Estimated by a model fitted to DFT

Within surrogate r2SCAN+rVV10, Im-3m Fe(110) on P6/mmm YGa2(10-11) is found to have an ideal work of separation of 3.2 J/m2. Within surrogate r2SCAN+rVV10, Fm-3m ZrN(100) on Fm-3m Pd(111) is found to have an ideal work of separation of 3.48 J/m2. Within surrogate r2SCAN+rVV10, R-3m PdCoO2(0001) on Pnma ScAlO3(100) (remark: this method failed a lab check: work of separation) is found to have an ideal work of separation of 2.44 J/m2. Im-3m Na(100) on P4/mmm TiAl(110) was studied in surrogate r2SCAN+rVV10, where its ideal work of separation equals 0.88 J/m2. NiGe(011) (MnP type) covered by Li(110) was studied in surrogate r2SCAN+rVV10 (remark: this method has passed no lab check, and failed one on pairs that react), where its ideal work of separation equals 2.28 J/m2. Within surrogate r2SCAN+rVV10, P6_3/mmc Ti(0001) on Cmce Ba2PdF6(111) (remark: this method failed a lab check: work of separation) is found to have an ideal work of separation of 0.99 J/m2. Within surrogate r2SCAN+rVV10, Fm-3m YSe(100) on Cmce KO(010) (remark: this method failed a lab check: work of separation) is found to have an ideal work of separation of 0.48 J/m2. I4/mcm CuAl2(101) on I41md TaP(001) was studied in surrogate r2SCAN+rVV10, where its ideal work of separation equals 3.86 J/m2.